These calculated values have been blurred a little, so none is exact

Crystal & Space group & System & Functional & Remark & Result \\
\hline
4H-SiC & - & B at a site normally held by C with an interstitial H atom as its nearest neighbour & approximate HSE06 & - & binding energy of the complex formed via B_C(-1) + H_i(-1) → B_C–H_i(-2) -0.09 eV \\
HfZrO4 & Pc & Ga atom occupying a Hf site next to interstitial H, an ordered alloy & approximate HSE06 & - & binding energy with pair and constituents neutral 4.62 eV \\
zinc-blende GaAs & F-43m & nearest-neighbor pair of C on the As site and As on the Ga site & approximate HSE06 & - & binding energy (positive if they attract) (As_Ga(+1) + C_As(-1) → As_Ga–C_As(0)) 0.35 eV \\
fcc Ag & Fm-3m & Ag-vacancy-assisted migration of Ag-site vanadium & approximate r2SCAN meta-GGA & - & migration barrier (in all three dimensions) 0.08 eV \\
α-quartz SiO2 & - & nearest-neighbor pair of a F_i interstitial and F substituting for O & approximate HSE06 & F_i can rearrange into a lower defect & pair binding energy for a Fermi level at mid-gap 3.14 eV \\
AlN & P63mc & bromine migration by the interstitial mechanism, wurtzite, charge +1 & approximate r2SCAN & In r2SCAN another form that isn't compact lies up to 0.2 eV below the one that the barrier counts from & energy barrier for diffusion (excluding formation) (in all three dimensions) 1.13 eV \\
zincite (ZnO) & - & vacancy on the oxygen site beside tin substituting for zinc & approximate HSE06 & - & binding energy when E_F lies at the conduction band's bottom 0.85 eV \\
α-Al2O3 & - & Y on Al's site & approximate HSE06 & - & position of the +1/0 level above the VBM 0.17 eV \\
2H-WSe2 & P63/mmc & nearest-neighbour configuration of a single O atom replacing Se and one H atom in an interstitial position & approximate HSE06 & - & ε(0/-1) − E_V 1.23 eV \\
HfO2 & Pca21 & Ti_Hf substitution next to an extra, interstitial H atom & approximate HSE06 & - & location of ε(0/-2) above the valence band edge 4.42 eV \\
diamond cubic Si & Fd-3m & complex of substitutional Sb on the Si site and Si at an interstitial site at nearest-neighbour separation & approximate HSE06 & - & (+3/+2) level measured from the valence band maximum -0.01 eV \\
MoS2 & - & -1 state of mobile interstitial F, bulk 2H & approximate r2SCAN & r2SCAN's barrier changed by -0.11 eV from the smaller supercell to the larger, so it may not be converged in the cell's size & activation energy for migration (within the (0 0 1) plane) 0.82 eV \\
monoclinic ZrO2 & - & Si_Zr-F_i complex & approximate HSE06 & Si_Zr–F_i(+1) can rearrange into a lower defect; the host may rearrange around Si_Zr–F_i(0); Si_Zr–F_i can rearrange into a lower defect; the host may rearrange around Si_Zr–F_i(+1) & +1/0 ionization level above the VBM 0.21 eV \\
cubic Y2O3 & - & vacant O site beside Al at an Y site & approximate HSE06 & - & 0/-1 level, VBM-referenced 5.52 eV \\
zinc-blende GaP & - & silicon on the gallium site paired with a silicon atom occupying a gallium site & approximate HSE06 & - & thermodynamic charge transition level (+1/0) from the valence band 1.86 eV \\
β-Si3N4 & - & B on Si's site next to Hf on Si's site & approximate HSE06 & - & equilibrium binding energy at the valence band's top 0.52 eV \\
HfSiO4 & - & mobile interstitial Na in charge state +1, zircon-type & approximate HSE06 & - & kinetic barrier to long-range diffusion (along [0 0 1]) 0.04 eV \\
β-Ga2O3 & C2/m & complex of an iron atom occupying a gallium site and nitrogen substituting for oxygen & approximate HSE06 & - & defect-pair binding energy for Fe_Ga(0) + N_O(-1) → Fe_Ga–N_O(-1) 0.15 eV \\
wurtzite GaN & P63mc & As on N's site next to Mg on Ga's site & approximate HSE06 & As_N–Mg_Ga(+3) has rearranged away from the named sites; As_N–Mg_Ga can rearrange into a lower defect & transition level below conduction band (+3/0) 2.93 eV \\
hexagonal La2O3 & - & C interstitial with charge +4 & approximate HSE06 & The lowest form's or the saddle's largest moves, in the smaller cell and then in HSE06, add up to over 0.8 Å, so HSE06's value is less sure & migration barrier (within the (0 0 1) plane) 1.75 eV \\
quartz-type GeO2 & - & interstitially diffusing Pt, q = 0 & approximate HSE06 & - & migration barrier (along [0 0 1]) 1.24 eV \\
hexagonal BN & - & Al on B's site next to Mg on B's site & approximate HSE06 & Al_B–Mg_B(+1) has rearranged away from the named sites; Al_B–Mg_B(0) has rearranged away from the named sites & transition level above valence band (+1/0) 0.96 eV \\
bixbyite In2O3 & - & Zr_In substitutional defect and a single Ga atom replacing In side by side & approximate HSE06 & - & complex binding energy, Ga_In(0) + Zr_In(+1) → Ga_In–Zr_In(+1) -0.09 eV \\